Surrogate-model predictions

[ML-r2SCAN+rVV10] P4/mmm CuAu(001) on P-3m1 MgBe2N2(10-11) (remark: this method failed a lab check: work of separation): work of separation = 1.67 J/m²
[ML-r2SCAN+rVV10] cubic Ca(111)/tetragonal Pt2Si(101): work of separation = 3.22 J/m²
[ML-r2SCAN+rVV10] cubic Li3Sb(111)/tetragonal BaS3(100): work of separation = 0.74 J/m²
[ML-r2SCAN+rVV10] Pnma Ni2Si(100) on P-3m1 Nd2O3(01-11) (remark: this method failed a lab check: work of separation): work of separation = 1.96 J/m²
[ML-r2SCAN+rVV10] Pnma HfSi(110) on Pna21 MgSiN2(010) (remark: this method failed a lab check: work of separation): work of separation = 1.69 J/m²
[ML-r2SCAN+rVV10] Fm-3m LuS(100) on F-43m AlAs(100) (remark: this method failed a lab check: work of separation): work of separation = 1.14 J/m²
[ML-r2SCAN+rVV10] orthorhombic HfGe2(010)/cubic Sc3InN(110): work of separation = 2.32 J/m²
[ML-r2SCAN+rVV10] cubic Pb(100)/cubic BeS(110) (remark: this method failed a lab check: work of separation): work of separation = 0.36 J/m²
[ML-r2SCAN+rVV10] rhombohedral As(0001)/rhombohedral PdCoO2(0001): work of separation = 2.89 J/m²
[ML-r2SCAN+rVV10] Fm-3m LaBi(100) on I4/mcm Zr2Ni(211): work of separation = 1.85 J/m²
[ML-r2SCAN+rVV10] trigonal Mg3Sb2(01-11)/InSe(0001) (P63/mmc): work of separation = 0.1 J/m²
[ML-r2SCAN+rVV10] P63/mmc Cr2AlC(10-10) on P63/mmc Hf(10-11): work of separation = 3.41 J/m²